Machine-learning estimates, not calculations

[estimated r2SCAN+rVV10] P-31m Ta2N(10-10) on P212121 BaSiO3(001) (remark: this method failed a lab check: work of separation): work of separation = 1.15 J/m²
[estimated r2SCAN+rVV10] gold(111) (Fm-3m)/Sb₂Te(0001) (P-3m1): work of separation = 1.05 J/m²
[estimated r2SCAN+rVV10] scandium monogermanide (111) (Cmcm)/barium trisulfide (100) (P-42₁m) (remark: this method failed a lab check: work of separation): work of separation = 1.57 J/m²
[estimated r2SCAN+rVV10] tantalum nitride (10-11) (P-6m2)/NdZn(100) (Pm-3m): work of separation = 3.16 J/m²
[estimated r2SCAN+rVV10] HoRh(111) (Pm-3m)/NbAu₂(10-10) (P6/mmm): work of separation = 4.11 J/m²
[estimated r2SCAN+rVV10] ZrRu(110) (Pm-3m)/sodium fluoride (100) (Fm-3m) (remark: this method failed a lab check: work of separation): work of separation = 0.9 J/m²
[estimated r2SCAN+rVV10] barium triselenide (101) (P-42₁m)/zinc telluride (111)B (F-43m): work of separation = 0.43 J/m²
[estimated r2SCAN+rVV10] aluminum nitride (0001)B (P6₃mc)/6H silicon carbide (0001)B: work of separation = 4.1 J/m²